# Approximate values from a learned model for real and hypothetical materials (not calculations)

ML-r2SCAN+rVV10 predicts that Pb$_3$Hf$_2$Se$_7$ (010) (Pnma, orthorhombic) has a valence band maximum below the vacuum level of 5.04 eV.
ML-DFT (r2SCAN) gives ZnScAlO$_4$ (001) (P2/m, monoclinic) a valence band maximum below the vacuum level of 6.86 eV.
ML-DFT (r2SCAN) predicts that the (331) surface of AmBa2NbO6 (Fm-3m) has a valence band maximum below the vacuum level of 3.05 eV.
ML-r2SCAN+rVV10 predicts that ZnMn(HAsO$_4$)(AsO$_4$)·2H$_2$O (001) (P2$_1$, monoclinic) has a valence band maximum below the vacuum level of 7.13 eV.
ML-DFT (r2SCAN) predicts that the (112) surface of Y2HfSnMoWO12 (P-1) has a valence band maximum below the vacuum level of 5.54 eV.
ML-DFT (r2SCAN) gives Cs$_2$K$_4$Mg$_2$O$_5$ (10-1) (P-1, triclinic) a valence band maximum below the vacuum level of 1.97 eV.
ML-DFT (r2SCAN) predicts that ZnHf$_2$Zr$_3$Ta$_2$O$_{16}$ (41-1) (P-1, triclinic) has a valence band maximum below the vacuum level of 7.16 eV.
ML-DFT (r2SCAN) predicts that Sr$_3$MoN$_4$ (20-21) (P-3, trigonal) has a valence band maximum below the vacuum level of 2.61 eV.
ML-DFT (r2SCAN) gives Ag$_3$PSe$_4$ (110) (I-43m, cubic) a valence band maximum below the vacuum level of 5.25 eV.
ML-DFT (r2SCAN) gives SnSm₂GeS₇(010) surface (P2/c) (remark: 4f levels left out) a valence band maximum below the vacuum level of 6.21 eV.
ML-DFT (r2SCAN) predicts that C$_4$H$_7$I$_2$NS$_2$ (010) (Cc, monoclinic) has a valence band maximum below the vacuum level of 5.62 eV.
ML-r2SCAN+U gives MgCr$_2$O$_7$ (0001) (P6$_3$/m, hexagonal) a valence band maximum below the vacuum level of 8.78 eV.
ML-DFT (r2SCAN) gives Na$_2$GeAs$_2$ (100) (Ibam, orthorhombic) a valence band maximum below the vacuum level of 3.56 eV.
ML-r2SCAN+rVV10 predicts that H$_3$C$_9$NF$_9$ (100) (P-1, triclinic) has a valence band maximum below the vacuum level of 6.54 eV.
ML-r2SCAN+U+rVV10 predicts that Fe$_2$Ti$_8$O$_{19}$ (113) (Amm2, orthorhombic) has a valence band maximum below the vacuum level of 7.11 eV.
ML-DFT (r2SCAN) gives Be$_2$GeO$_4$ (103) (I-42m, tetragonal) a valence band maximum below the vacuum level of 7.73 eV.